crystalline TiCrC2 on top of a-ZrO2, interfacial oxygen 7 nm⁻² by ML-r²SCAN (remark: a learned potential made the glass; this method failed a lab check) -> effective work function 4.07 eV
Nb7Ba8O24 [P3m1, no. 156] by ML-r²SCAN -> heat of formation -3.17 eV/atom
YSbO4 [P2/c], neutral O vacancy, O-rich by ML-HSE -> E_f 3.14 eV
V4Au4Ba [I4/m, no. 87], (112) surface by ML-r²SCAN -> workfunction 3.49 eV
As2Te3(201)/CaZn2P2(0001) interface by ML-r2SCAN+rVV10 with HSE06 band edges -> valence band step from CaZn2P2 to As2Te3 -0.53 eV
AgV2AsO8 [P63mc], (11-20) surface by ML-r²SCAN -> ionization potential (IP) 7.69 eV
ZrN(100)/ML MoS2 by ML-r2SCAN+rVV10 with HSE06 band edges (remark: this method failed a lab check) -> n-type SBH 0.23 eV
In4Ga2Te3Se6 [Cm], (111) surface, from the bulk band edges by ML-HSE -> ionization potential (IP) 5.97 eV
V12O25 [C2/m, no. 12] by ML-r²SCAN -> heat of formation -2.61 eV/atom
C24H22FeN4O2 [P-1, no. 2] by ML-HSE -> estimated band gap Eg 3.34 eV
BeZr2BN [R3m, no. 160] by ML-r²SCAN -> estimated band gap Eg 0.00 eV
Si0.66Y0.22Sc0.12O1.012N0.545 glass by an ML model of a learned potential -> mass density (ρ) 3.41 g cm⁻³
AlGaS3 [Pnma, no. 62], S-on-Al antisite (S_Al) by ML-r2SCAN with HSE06 band edges (remark: further charges may be stable) -> acceptor ionization energy (0/−) 1.77 eV
Al7Fe2MgSr [Pbam, no. 55], (010) surface by ML-r²SCAN -> surface energy γ 1.28 J m⁻²
Nb3CuAgSn3O16 [Cm] by ML-G0W0 with spin-orbit coupling -> estimated band gap Eg 1.51 eV
(Ta2O5)0.424(TiO2)0.4(Nb2O5)0.176 glass by ML-r2SCAN with HSE06's shift (remark: a learned potential made the glass; this method failed a lab check) -> estimated Tauc gap 4.28 eV
magnesium hexaboride [Pm-3m, no. 221], (110) surface by ML-GGA-PBEsol -> workfunction 4.45 eV
Sr2Ge2Se5 [P21/c], As on Se's site by ML-r2SCAN+rVV10 with HSE06 band edges (remark: further charges may be stable) -> acceptor ionization energy (0/−) 0.95 eV
NaLi15O8 [R3m] by ML-r²SCAN -> effective mass of electrons 0.65 m_0
bilayer TaRhS4 by ML-r2SCAN+rVV10 (remark: this method failed a lab check) -> W_sep 0.332 J m⁻²
Au2Sc5Si2 [Cmce, no. 64], (201) surface by ML-r²SCAN -> surface energy γ 1.36 J m⁻²
lithium metasilicate [C2/c, no. 15] by ML-r²SCAN -> static dielectric constant 8.9
BeCu2GeS4 [Pmn21, no. 31], Be-on-Cu antisite (Be_Cu), in the growth that favours it most by ML-r2SCAN with HSE06 band edges (remark: further charges may be stable) -> formation energy ΔEf with the Fermi level at the center of the bandgap 0.91 eV
MgZr12Al3 [P4/mmm] by ML-r²SCAN -> bulk modulus B 96 GPa
V(111)/cubic GeTe(100) by ML-r2SCAN+rVV10 with HSE06 band edges (remark: this method failed a lab check) -> n-type SBH 0.31 eV
Pd2Th4CN3 [I4/mmm, no. 139] by ML-r²SCAN -> rigidity modulus 65 GPa
Ca2Se2Al [P212121] by ML-r²SCAN -> bulk modulus B 44.0 GPa
Zr4PbSe8 [Pm, no. 6] by ML-r2SCAN+rVV10 -> heat of formation -1.43 eV/atom
tantalum [Im-3m, no. 229], Ag at infinite dilution by ML-r²SCAN -> solution energy E_sol (elemental solute reference) 1.00 eV
Sn7Pa12HfNa4O48 [R3, no. 146] by ML-r²SCAN -> rigidity modulus 69 GPa
amorphous Te77Bi16Ti7 oxide by ML-r2SCAN+rVV10 (remark: a learned potential made the glass) -> mass density (ρ) 5.98 g cm⁻³
LuIr2(100)/Rh2O3(100) by ML-r2SCAN+rVV10 with HSE06 band edges (remark: this method failed a lab check) -> n-type SBH 1.05 eV